# Values estimated by a neural network for known or invented materials

- As2 Ca1 Ga1 Pd2 (space group P$\bar{3}$m1, no. 164): ML-r2SCAN universal elastic anisotropy (A$_{U}$) 2.70
- Al12 Dy4 Pd1 (space group Im$\bar{3}$m, no. 229): ML-r2SCAN universal elastic anisotropy (A$_{U}$) 0.0171
- Al4 Ga6 In2 La3 (space group P4/nmm, no. 129): ML-r2SCAN universal elastic anisotropy (A$_{U}$) 0.51
- FeIrSb4 (space group P2/m): ML-r2SCAN universal elastic anisotropy (A$_{U}$) 1.40
- Al5 Au5 Rh3 Ti3 (space group P4/mmm, no. 123): ML-r2SCAN universal elastic anisotropy (A$_{U}$) 0.52
- C$_{4}$H$_{5}$AgAs$_{2}$ (space group P2$_{1}$/c, no. 14): ML-r2SCAN+rVV10 universal elastic anisotropy (A$_{U}$) 2.72
- Zr3PdIn3Si2 (space group P-62m): ML-r2SCAN universal elastic anisotropy (A$_{U}$) 1.17
- Au2 Ga1 Sr1 Zn1 (space group I$\bar{4}$m2, no. 119): ML-r2SCAN universal elastic anisotropy (A$_{U}$) 1.62
- Ge1 Ni2 Si1 Sr2 (space group P4mm, no. 99): ML-r2SCAN universal elastic anisotropy (A$_{U}$) 2.01
- Ag2 La5 Ru2 (space group Cmce, no. 64): ML-r2SCAN universal elastic anisotropy (A$_{U}$) 1.00
- O8 Rh5 Ta1 (space group P4/m, no. 83): ML-r2SCAN universal elastic anisotropy (A$_{U}$) 1.20
- AgCd(PO4)ClF (space group P21/c): ML-r2SCAN+U universal elastic anisotropy (A$_{U}$) 1.13
- Au3 Mg4 Rh1 (space group P4/mmm, no. 123): ML-r2SCAN universal elastic anisotropy (A$_{U}$) 1.79
- C$_{3}$H$_{3}$MnNaO$_{6}$ (space group P2$_{1}$3, no. 198): ML-r2SCAN+U+rVV10 universal elastic anisotropy (A$_{U}$) 0.59
- Au5 Ga1 Sc6 (space group Cmmm, no. 65): ML-r2SCAN universal elastic anisotropy (A$_{U}$) 0.81
- BaCa9Mg2Pd4 (space group P3m1): ML-r2SCAN universal elastic anisotropy (A$_{U}$) 0.42